Surrogate-model predictions

monoclinic LaVO₄(010)/rhombohedral YOF(0001); surrogate r2SCAN+rVV10; work of separation (WoS) 0.6 J/m²
orthorhombic TaNi₃(001)/tetragonal GeO₂(101); surrogate r2SCAN+rVV10 (remark: this method failed a lab check: work of separation); work of separation (WoS) 2.6 J/m²
Cmcm LaRh(010) on Pm-3m Na3OCl(100); surrogate r2SCAN+rVV10 (remark: this method failed a lab check: work of separation); work of separation (WoS) 1.1 J/m²
I4/mmm ZrAl3(001) on P63/mmc YSF(10-10); surrogate r2SCAN+rVV10 (remark: this method failed a lab check: work of separation); work of separation (WoS) 0.8 J/m²
cubic ZrIr₃(111)/tetragonal MnPd(001); surrogate r2SCAN+rVV10; work of separation (WoS) 4.3 J/m²
orthorhombic K₂SO₄(001)/rhombohedral Sr₃V₂O₈(011̄2); surrogate r2SCAN+rVV10; work of separation (WoS) 0.6 J/m²
hexagonal TaB₂(101̄1)/cubic TbHg(110); surrogate r2SCAN+rVV10; work of separation (WoS) 2.5 J/m²
Rh(001)/C(110) (diamond type) stack; surrogate r2SCAN+rVV10 (remark: this method failed its lab check); interfacial cleavage energy 5.2 J/m²
cubic SrPd₂(111)/hexagonal Ho(0001); surrogate r2SCAN+rVV10; work of separation (WoS) 2.6 J/m²
cubic BeS(111)A/cubic C(111); surrogate r2SCAN+rVV10; work of separation (WoS) 3.3 J/m²
Pnma Sb2Se3(100) on Pm-3m PbTiO3(110); surrogate r2SCAN+rVV10; work of separation (WoS) 0.5 J/m²
hexagonal Pm(0001)/rhombohedral BaTiF₆(112̄0); surrogate r2SCAN+rVV10 (remark: this method failed a lab check: work of separation); work of separation (WoS) 1.6 J/m²
Pm-3m HoRh(110) on Pm-3n V3Sb(100); surrogate r2SCAN+rVV10; work of separation (WoS) 3.4 J/m²
monoclinic TaSb₂(201̄)/cubic Pt(100); surrogate r2SCAN+rVV10; work of separation (WoS) 3.1 J/m²
cubic LaRu₂(110)/cubic HfRu(110); surrogate r2SCAN+rVV10; work of separation (WoS) 3.9 J/m²
orthorhombic NiGe(001)/orthorhombic ZrSi(010); surrogate r2SCAN+rVV10; work of separation (WoS) 2.3 J/m²
cubic Ar(111)/trigonal AlPO₄(0001); surrogate r2SCAN+rVV10; work of separation (WoS) 0.2 J/m²
Ni(111) on Li2O(110) (antifluorite structure); surrogate r2SCAN+rVV10 (remark: this method failed a lab check: a work of adhesion's change between two substrates); interfacial cleavage energy 1.4 J/m²
monoclinic TaON(100)/tetragonal AgTcO₄(001); surrogate r2SCAN+rVV10; work of separation (WoS) 1.6 J/m²
Be(0001) on TiC(001) (rock salt structure); surrogate r2SCAN+rVV10 (remark: this method has passed no lab check, and failed one on pairs that react); interfacial cleavage energy 2.5 J/m²
tetragonal BaWO₄(001)/cubic Ar(100); surrogate r2SCAN+rVV10; work of separation (WoS) 0.2 J/m²
P63/mmc Ru(0001) on R3m GeTe(11-20); surrogate r2SCAN+rVV10 (remark: this method failed a lab check: work of separation); work of separation (WoS) 2.7 J/m²
R-3 MgPdF6(0001) on Pnma TlAgTe(001); surrogate r2SCAN+rVV10; work of separation (WoS) 1.5 J/m²
P63/mcm Nb5N6(0001) on P63/mmc Ti(10-11); surrogate r2SCAN+rVV10; work of separation (WoS) 5.5 J/m²